Calculated results with some random noise added

formula; symmetry; system; functional; remark; result
bixbyite yttrium sesquioxide; -; pair made of a Si substitutional on Y and a Hf substitutional on Y; approximate hybrid DFT (HSE06); -; binding energy (positive if they attract) (Hf_Y(+1) + Si_Y(+1) → Hf_Y–Si_Y(+2)) 0.13 eV
wurtzite gallium mononitride; P63mc; pair made of a F interstitial defect and a P substitutional on N; approximate hybrid DFT (HSE06); -; transition level above valence band (+3/+1) 1.14 eV
hafnium zirconate; Pc; pair made of an Y substitutional on Zr and a F substitutional on O, atomically ordered alloy; approximate hybrid DFT (HSE06); -; binding energy (positive if they attract) (F_O(+1) + Y_Zr(-1) → F_O–Y_Zr(0)) -0.06 eV
4H-carborundum; P63mc; pair made of antisite Si on the C sublattice and a Cl substitutional on C; approximate hybrid DFT (HSE06); -; transition level below conduction band (+1/0) 0.3 eV
c-elemental silicon; -; pair made of interstitial Si and substitutional Ge; approximate hybrid DFT (HSE06); -; transition level above valence band (0/-1) 1.21 eV
hexagonal germanium(IV) oxide; -; pair made of a N substitutional on O and an Al substitutional on Ge; approximate hybrid DFT (HSE06); -; binding energy (positive if they attract) (Al_Ge(0) + N_O(+1) → Al_Ge–N_O(+1)) 1.89 eV
diindium trioxide; Ia-3; V_O-mediated F_O diffusion, bixbyite, 1+ charge state; approximate DFT (r2SCAN); "r2SCAN's barrier changed by -0.48 eV from the smaller supercell to the larger, so it may not be converged in the cell's size; The final single points moved r2SCAN's barrier by +0.17 eV, so it depends on the k-points, or on which electronic state a run finds; At the lowest form or the saddle a carrier is only weakly bound, and spreads over much of the supercell"; migration barrier (in all three dimensions) 1.6 eV
h-boron nitride; P63/mmc; pair made of a B monovacancy and a Si substitutional on B; approximate hybrid DFT (HSE06); "Si_B–v_B(-3) may not be converged; v_B(-3) may not be converged; v_B can rearrange into a lower defect"; binding energy (positive if they attract) (Fermi level at the conduction band's bottom) 0.32 eV
sinoite (disilicon dinitride oxide); -; pair made of an O monovacancy and an Al substitutional on Si; approximate hybrid DFT (HSE06); -; binding energy (positive if they attract) (between neutral defects) 1.84 eV
theta-aluminum(III) oxide; C2/m; pair made of an O monovacancy and a Si substitutional on Al; approximate hybrid DFT (HSE06); Si_Al–v_O(+3) has rearranged away from the named sites; binding energy (positive if they attract) (Si_Al(+1) + v_O(+2) → Si_Al–v_O(+3)) -0.42 eV
rhombohedral lanthanum aluminium oxide; -; Ca substitutional on La; approximate hybrid DFT (HSE06); -; transition level above valence band (0/-1) -0.35 eV
tungsten(IV) sulfide; P63/mmc; V_S-mediated N_S diffusion, bulk 2H, 1- charge state; approximate DFT (r2SCAN); -; migration barrier (within the (0 0 1) plane) 2.81 eV
zinc-blende GaAs; F-43m; Ga on As's site next to Zn on Ga's site; approximate hybrid DFT (HSE06); -; transition level above valence band (+1/0) -0.13 eV
nickel monosilicide; Pnma; V_Ni-mediated Nb_Ni diffusion, orthorhombic; approximate DFT (r2SCAN); -; migration barrier (along [0 1 0]) 1.75 eV
monoclinic hafnium(IV) oxide; P21/c; pair made of a Ca substitutional on Hf and a Ba substitutional on Hf; approximate hybrid DFT (HSE06); "the host may rearrange around Ba_Hf–Ca_Hf(+1); a lower state of Ba_Hf–Ca_Hf(+1) may be missing; the host may rearrange around Ba_Hf–Ca_Hf(0)"; transition level below conduction band (+1/0) 5.11 eV
diamond (carbon); -; pair made of interstitial C and substitutional Si; approximate hybrid DFT (HSE06); -; binding energy (positive if they attract) (between neutral defects) 1.11 eV
low quartz (silicon(IV) oxide); -; pair made of a Sn substitutional on Si and a Ga substitutional on Si; approximate hybrid DFT (HSE06); the host may rearrange around Ga_Si–Sn_Si(+1); binding energy (positive if they attract) (Ga_Si(+1) + Sn_Si(0) → Ga_Si–Sn_Si(+1)) 0.45 eV
InGaAs2; P-4m2; migration of the Mo interstitial, ordered zinc-blende, 2+ charge state, unpaired electrons: 2; approximate DFT (r2SCAN); "The search reached its limit of time before it had tried every likely hop, so a lower path is likelier than usual; If the spin changes on the way, to 4 unpaired electrons, the barrier in r2SCAN could be as low as 0.62 eV; If the spin changes on the way, to 4 unpaired electrons, the barrier in HSE06 could be as low as 0.62 eV"; migration barrier (within the (0 0 1) plane) 0.33 eV
indium gallium zinc oxide; P2/m; pair made of antisite Zn on the Ga sublattice and a N substitutional on O, atomically ordered alloy; approximate hybrid DFT (HSE06); "the host may rearrange around N_O–Zn_Ga(+4); N_O–Zn_Ga(+4) may not be converged; N_O–Zn_Ga(+3) may not be converged"; transition level below conduction band (+4/+3) 2.52 eV
zinc-blende ZnSe; F-43m; Al on Zn's site next to Cl on Se's site; approximate hybrid DFT (HSE06); the host may rearrange around Al_Zn–Cl_Se(0); transition level below conduction band (+2/0) 0.65 eV
beta-trisilicon tetranitride; -; pair made of an O substitutional on N and an Al substitutional on Si; approximate hybrid DFT (HSE06); the host may rearrange around Al_Si–O_N(-2); transition level above valence band (0/-2) 5.33 eV
wurtzite aluminium nitride; -; pair made of a Zn substitutional on Al and a Li substitutional on Al; approximate hybrid DFT (HSE06); -; binding energy (positive if they attract) (Li_Al(0) + Zn_Al(0) → Li_Al–Zn_Al(0)) 0.21 eV
zincblende zinc telluride; -; pair made of a H interstitial defect and a Zn monovacancy; approximate hybrid DFT (HSE06); v_Zn–H_i(-3) is lower with its parts further apart; transition level above valence band (-1/-3) 2.19 eV
zirconium(IV) oxide; P21/c; V_Zr-mediated Al_Zr diffusion, monoclinic, 5- charge state; approximate DFT (r2SCAN); The guest and the vacancy have formal charges of one sign, so they may repel, and be kept together only by the definition; migration barrier (along [0 0 1]) 1.38 eV